Predictions of a model fitted to DFT for known or invented materials

Calculations on FeN (P63/mmc) with ML-DFT (r2SCAN) yield an unscreened plasma energy (minimum over polarisation directions) of 2.20 eV.
With ML-DFT (r2SCAN), we obtain for SnGa2Pt7 (I4/mmm) an unscreened plasma energy (minimum over polarisation directions) of 3.05 eV.